Estimates, from a fitted model

# ML-estimated hardness H [GPa]; ML-estimated volume per atom [Å³]; ML-estimated bulk modulus [gigapascals]; ML-estimated melting temperature [K]; ML-estimated Young's modulus [GPa]
PdPt2: 0.75, 14.9, 260, 1896, 173
Pt0.85O0.15Sn0.85Sb0.12Bi0.035: 5.9, 19.6, 140, 1181, 101
SrVO4: 3.71, 14.4, 65, 1426, 77
Ir5Si3: 13.2, 13.6, 280, 1884, 272
Pd0.64Co0.36: 1.84, 13.6, 180, 1572, 183
Re7Ge3: 9.3, 14.6, 280, 1977, 252
YBr6: 0.63, 35, 9, 480, 12.2
YHfNb: 1.93, 24, 80, 1805, 86
BaY6S10: 3.70, 24, 72, 1879, 86
Er2.6C2.4Ge4: 4.42, 17.0, 100, 1611, 142
Bi3Si3Pd2: 3.29, 22, 71, 810, 67
Ge0.5B0.6Rh: 9.4, 11.8, 220, 1526, 213
Ba3Ni2: 1.22, 37, 18, 814, 18.6
Co0.96Fe0.0127Cd0.0022Ni0.029SbS0.996: 9.4, 17.1, 110, 1307, 175
ZrRhTi (Im-3m, no. 229): 4.71, 17.5, 140, 1625, 95
Sn2Os: 3.79, 20, 140, 1551, 164
YFeO4: 10.2, 11.5, 150, 1610, 187
Gd6Y23: 0.59, 33, 40, 1546, 59
Nb0.3Au0.6831Pd0.0069Cr2.01: 7.3, 14.0, 190, 1767, 207
Fe0.95Ni0.05As: 5.9, 13.8, 120, 1255, 193
LaIr4Ge: 7.5, 17.3, 210, 2161, 220
ZrNbTaRhAu4: 4.03, 17.0, 190, 1781, 181
YSeAs: 3.28, 22, 80, 1860, 114
FeNbMoTc: 8.1, 14.7, 250, 1880, 251
Si0.9Ge0.1C: 28.9, 10.5, 220, 2555, 430
CeY12Ge9C: 4.66, 24, 80, 1884, 114
Ti0.24Zr0.76B2: 23.6, 9.8, 240, 3356, 527
Al12Se: 2.79, 17.7, 73, 971, 100
InP0.68Sb0.32 (F-43m): 3.89, 28, 62, 1049, 74
Nb4MnSi3: 13.1, 15.3, 190, 2400, 292
MgHfN2: 18.7, 11.1, 190, 2834, 362
Ti0.04Ta0.96C: 22.1, 11.0, 350, 3957, 512